| Crystal | Space group | Method | Result |
|---|---|---|---|
| Bi2TeY3 | Immm | ML-r2SCAN | cohesive energy 4.53 eV per atom |
| V2Mn3Ir3 | Pm | ML-r2SCAN | E_coh with spin-orbit coupling 5.25 eV per atom |